Machine-learning estimates, not calculations

crystal  method  remark  ideal work of separation [J/m²]
ErSb(100)/LaZn5(11-21)  surrogate r2SCAN+rVV10  -  1.51
Cr3Si(100)/CrO2(101)  surrogate r2SCAN+rVV10  -  3.06
Ac(100)/Mo2N(001)  surrogate r2SCAN+rVV10  -  2.2
Ir(110)/ScPd3(110)  surrogate r2SCAN+rVV10  -  5.39
P4/mmm MnPt(110) on C2/m As2Te3(001)  surrogate r2SCAN+rVV10  this method failed a lab check: work of separation  1.95
P63/mmc Zn(0001) on P213 FeSi(100)  surrogate r2SCAN+rVV10  this method failed a lab check: work of separation  2.62
I4/mmm WSi2(110) on Pnma Sb2S3(100)  surrogate r2SCAN+rVV10  this method failed a lab check: work of separation  1.17
Pnma Co2Si(001) on P21/c HfO2(10-1)  surrogate r2SCAN+rVV10  this method failed a lab check: work of separation  1.44
interface between Ce(111) and ruthenium diboride-type OsB2(210)  surrogate r2SCAN+rVV10  this method has passed no lab check, and failed one on pairs that react  3.81
YIr2(100)/Li3As(0001)  surrogate r2SCAN+rVV10  this method failed a lab check: work of separation  1.78
Fm-3m CaO(100) on P-31m SrSb2O6(10-12)  surrogate r2SCAN+rVV10  -  0.91
InTe(111)/BaHBr(001)  surrogate r2SCAN+rVV10  this method failed a lab check: work of separation  0.23
P-62m TaN(10-10) on Cm ScAl3N4(010) [wurtzite (11-20)]  surrogate r2SCAN+rVV10  this method failed a lab check: work of separation  2.73
IrGe(001)/FeAs2(010)  surrogate r2SCAN+rVV10  this method failed a lab check: work of separation  1.92
P63/mmc Ti2GaN(0001) on Pm-3n Nb3Pt(110)  surrogate r2SCAN+rVV10  -  5.06
SrN6(001)/BiCuS2(001)  surrogate r2SCAN+rVV10  -  0.39
CoSi(111)/Tm(0001)  surrogate r2SCAN+rVV10  -  4.44
CdF2(110)/Sr3P4(100)  surrogate r2SCAN+rVV10  -  1.44
Cr5B3(001)/MoC(10-11)  surrogate r2SCAN+rVV10  -  5.56
Ce(111) on V2C(111) (ζ-Fe2N structure)  surrogate r2SCAN+rVV10  this method has passed no lab check, and failed one on pairs that react  3.27
Cu2MgSiSe4(010)/Th3N4(0001)  surrogate r2SCAN+rVV10  -  1.05
P21/m TiS3(101) on Fm-3m SrTe(100)  surrogate r2SCAN+rVV10  -  0.35
TaC(100)/RbLaS2(10-14)  surrogate r2SCAN+rVV10  this method failed a lab check: work of separation  0.73
Co2MnSn(100)/LaS(100)  surrogate r2SCAN+rVV10  -  2.5